Crystal, Space group, Case, Functional, Remark, Transition level below conduction band (+1/0) [eV]
Mg2ZnCdS4, I-42m, In on Cd's site, ML-DD-RSH-CAM, further charges may be stable, 0.5
calcium ferrite-type SrIn2O4, -, substitutional Mg on the O site (Mg_O), ML-r2SCAN with HSE06 band edges, further charges may be stable, 0.2
InCdTiSe3, Cm, substitutional Cr on the In site (Cr_In), ML-r2SCAN+rVV10 with HSE06 band edges, further charges may be stable, 0.9
Mg5Se4S, R3m, interstitial Se, ML-DFT-HSE06, further charges may be stable, 3.0
zircon-type ZrSiO4, -, substitutional F on the O site (F_O), ML-DFT-HSE06, further charges may be stable, 1.1
Ag2HgSiO3Se, Cm, Th on Hg's site, ML-DD-RSH-CAM, further charges may be stable, 0.3
Ba2OSe, P4/nmm, interstitial Se (Se_i), ML-r2SCAN+rVV10 with HSE06 band edges, further charges may be stable, 2.4
Al2GeSe, I-42d, antisite Ge on the Al sublattice (Ge_Al), ML-DFT-HSE06, further charges may be stable, 0.4
Sr6ScAl(LaO3)6, R-3, substitutional N on the O site (N_O), ML-r2SCAN with HSE06 band edges, further charges may be stable, 3.9
Cu2SiSe3, Cc, As on Si's site, ML-r2SCAN with HSE06 band edges, further charges may be stable, 1.1
CuAlS2, I-42d, interstitial Al (Al_i), ML-r2SCAN with HSE06 band edges, further charges may be stable, 0.8
HgAl2P4, I-4, antisite P on the Hg sublattice (P_Hg), ML-DD-RSH-CAM, further charges may be stable, 0.9
Mg4TeSe3, P-43m, Te on Mg's site, ML-DFT-HSE06, further charges may be stable, 2.1
PtAs2, Pa-3, S on As's site, ML-r2SCAN with HSE06 band edges, further charges may be stable, 0.0
Y2Se3, Fddd, Zr on Y's site, ML-DFT-HSE06, further charges may be stable, 0.2
FrBaSbS4, P21/m, substitutional Ho on the Fr site (Ho_Fr), ML-DFT-HSE06, further charges may be stable; 4f levels left out, 1.5
Ca3Al2N4, C2/c, antisite Al on the Ca sublattice (Al_Ca), ML-DD-RSH-CAM, further charges may be stable, 1.0
Ho4Tm6O15, Cmc21, interstitial O, ML-DFT-HSE06, further charges may be stable; 4f levels left out, 4.9
CaTiO3, R-3, interstitial O, ML-r2SCAN with HSE06 band edges, further charges may be stable, 4.1
BaO, Fm-3m, substitutional Er on the Ba site (Er_Ba), ML-DFT-HSE06, further charges may be stable; 4f levels left out, 0.0
BaSe2, C2/c, As on Se's site, ML-DD-RSH-CAM, further charges may be stable, 1.5
CuGa2AsS2, I-4m2, substitutional Mg on the Cu site (Mg_Cu), ML-DFT-HSE06, further charges may be stable, 0.0
trirutile ZnTa2O6, -, substitutional W on the Ta site (W_Ta), ML-DFT-HSE06, further charges may be stable, 1.3
Sc2Zr5O13, R3, C on O's site, ML-DFT-HSE06, further charges may be stable, 2.4
Cu2CdSiTe2S2, Fmm2, substitutional F on the S site (F_S), ML-DFT-HSE06, further charges may be stable, 0.0
TeO3, R-3c, Ni on Te's site, ML-r2SCAN with HSE06 band edges, further charges may be stable, 1.8
CaSc2TiO6, R3, substitutional Nb on the Ti site (Nb_Ti), ML-r2SCAN with HSE06 band edges, further charges may be stable, 1.0
BaLa2ZnO5, I4/mcm, substitutional F on the O site (F_O), ML-r2SCAN with HSE06 band edges, further charges may be stable, 0.0
KHF2, I4/mcm, interstitial Pd, ML-DFT-HSE06, further charges may be stable, 4.1
RbDyS2, R-3m, substitutional C on the S site (C_S), ML-DFT-HSE06, further charges may be stable; 4f levels left out, 1.9
InGaN2, I-42d, substitutional Si on the Ga site (Si_Ga), ML-DFT-HSE06, further charges may be stable, 0.0